Estimated by a model fitted to DFT

Crystal	Symmetry	Case	Functional	Remark	Result
ZrN	Fm-3m	Zn on the N site paired with a N vacancy, rock-salt	ML-estimated r2SCAN	-	energy barrier for diffusion (excluding formation) 3.6 eV
zinc-blende ZnSe	-	+2 state of the I_Se–V_Se complex	ML-predicted r2SCAN	-	migration barrier 1.95 eV
α-quartz SiO2	-	vacant Si site beside a Sn_Si substitution	ML-predicted HSE06	-	binding energy for all-neutral constituents 1.53 eV
m-ZrO2	-	single Ti atom replacing Zr with substitutional Nb on the Zr site as its nearest neighbour	ML-estimated HSE06	shallow levels aren't counted	thermodynamic 0/-1 level above the valence band 4 eV